Approximate values from a learned model for real and hypothetical materials (not first-principles results).

ML-r2SCAN with hybrid band edges predicts that amorphous Sn0.6Ta0.4O2.2 on monolayer MoSe2 (remark: a learned potential made the glass; this method failed a lab check) has a CBO (Sn0.6Ta0.4O2.2 relative to MoSe2) of -0.47 eV.
ML-r2SCAN+rVV10 with HSE06 band edges predicts that the CoAl (110)/CaO (001) (rock salt type) interface has an electron injection barrier of 2.87 eV.
ML-r2SCAN gives CaSi2 on BP(001) an interface energy of 0.20 J/m2.
ML-r2SCAN+rVV10 with HSE06 band edges predicts that Co(0001) on LaScO3(100) (orthorhombic perovskite structure) has an electron injection barrier of 2.24 eV.
ML-r2SCAN gives a (10-10)-oriented surface of LaAl3Ge2 [P6_3/mmc] an energy of hydrogen adsorption with the regularized-restored SCAN (r²SCAN) functional of -0.27 eV.
ML-HSE06 predicts that BaMn2O(PO4)2 [C2] has a ΔEf of -2.42 eV/atom.
ML-r2SCAN gives amorphous Si0.85Ba0.15O1.064N0.524 (remark: a learned potential made the glass) a zero-frequency dielectric constant of 7.36.
ML-r2SCAN+rVV10 with HSE06 band edges predicts that the Pd4Se (001) [P-42_1c]/BP (110) [F-43m] contact (remark: this method failed a lab check) has an electron injection barrier of 1.29 eV.